crystal  space group  system  functional  remark  result
BaPd3Bi intermetallic  No. 74  (013) face  ML-r²SCAN+rVV10  -  electron work function 3.5 eV
Ca in Rh at 450 K  -  -  ML-DFT (r2SCAN)  -  segregation free energy at grain boundaries (ΔF_seg) -1.3 eV
KAcO2 (potassium actinium oxide)  No. 166  -  ML-DFT (r2SCAN)  without LO-TO splitting  ω_max(Γ) 401 cm-1
Y2TaO5 (yttrium tantalum oxide)  No. 84  -  ML-hybrid DFT (HSE06)  -  high-frequency dielectric constant ε_∞ 4.4
non-crystalline Al2O3-GeO2-SiO2-B2O3 (molar ratio 40.7:37:14.8:7.4)  -  -  ML-r²SCAN+rVV10  a learned potential made the glass  material density 3.3 g/cc
amorphous Ca49B36Al15 oxide  -  -  ML-DFT (r2SCAN)  a learned potential made the glass  ε(0) 9
amorphous Ti0.66Bi0.27Nb0.07O1.9  -  -  ML-DFT (r2SCAN)  a learned potential made the glass  ε(0) 32
In0.375Ga0.625As0.75P0.25/GaP0.6875Sb0.3125 on GaAs(110)  -  -  ML-HSE06 + SOC  this method failed a lab check  conduction-band edge of GaP0.6875Sb0.3125 above that of In0.375Ga0.625As0.75P0.25 0.4 eV
C14H17ClN2O3  P-1  (1-20) surface, from the bulk band edges  ML-r²SCAN+rVV10  -  VBM depth below vacuum 5.5 eV
Pb3SnO4 (lead tin oxide)  No. 31  (012) face  ML-DFT (r2SCAN)  -  surface formation energy 0.2 J/m^2
AgCd2AlS4 (silver cadmium aluminum sulfide)  No. 121  N atom occupying a S lattice site (NS)  ML-hybrid DFT (HSE06)  further charges may be stable  (-/0) defect level above the top of the valence band 0.7 eV
Sr3AlSb3 (strontium aluminum antimonide)  No. 176  -  ML-hybrid DFT (HSE06)  -  estimated bandgap energy 1.2 eV